# Properties predicted by machine learning for possibly hypothetical materials (not calculations)

Task: estimate the ML-HSE06 with spin–orbit coupling result for the Al0.3125Ga0.6875As0.125Sb0.875/MgS0.25Se0.4375Te0.3125 heterojunction, coherently strained to (001)-oriented InP (remark: this method failed a lab check).
Answer: band offset VBM(Al0.3125Ga0.6875As0.125Sb0.875) − VBM(MgS0.25Se0.4375Te0.3125) 1.81 eV

Task: estimate the ML-r²SCAN result for TiGeO4 (space group No. 216).
Answer: E_form -2.47 eV/atom

Q: What does ML-r²SCAN give for Si2ZrN (space group No. 173)?
A: The incompressibility is 146 GPa.

Task: estimate the ML-HSE06 result for Rb2Li2ThO4 (space group No. 12).
Answer: estimated E_gap 4.78 eV

Task: estimate the ML-r²SCAN+rVV10 result for fcc Ni(100) on top of tetragonal WSi2(101) (remark: this method failed a lab check).
Answer: work of separation 4.55 J/m²

Q: What does ML-r²SCAN+rVV10 give for a (001)-oriented CdZnSe2 surface (space group No. 115)?
A: The valence band maximum below the vacuum level is 5.74 eV.

Q: What does ML-r²SCAN give for the (112) surface of Y2RhGa6 (space group Immm)?
A: The r2SCAN-calculated hydrogen adsorption energy ΔE_H is -0.44 eV.

Q: What does ML-r²SCAN+rVV10 with HSE06 band edges give for rhombohedral RbSmO2(0001) with a hexagonal ZnO(0001)A overlayer (remark: 4f levels left out)?
A: The band offset VBM(ZnO) − VBM(RbSmO2) is -1.60 eV.

Task: estimate the ML-HSE06 with spin–orbit coupling result for the Ga0.6875Al0.3125N/In0.3125Al0.25Ga0.4375N heterojunction, coherently strained to (10−10)-oriented GaN (remark: this method failed a lab check).
Answer: band offset CBM(In0.3125Al0.25Ga0.4375N) − CBM(Al0.3125Ga0.6875N) -0.80 eV

Q: What does ML-r²SCAN with HSE06 band edges give for the Rh2Sb/diamond(110) metal-semiconductor junction (remark: this method failed a lab check)?
A: The φ_Bn is 4.19 eV.

Q: What does an ML model of a dielectric-dependent hybrid with spin–orbit coupling give for the AgNbO3/SrSn0.25Hf0.75O3 heterojunction, coherently strained to (001)-oriented PrScO3 (remark: this method failed a lab check)?
A: The band offset CBM(SrHf0.75Sn0.25O3) − CBM(AgNbO3) is 3.15 eV.

Q: What does ML-r²SCAN give for the amorphous Al2O3/Sc3Fe interface (remark: a learned potential made the glass; this method failed a lab check)?
A: The WF_eff is 3.40 eV.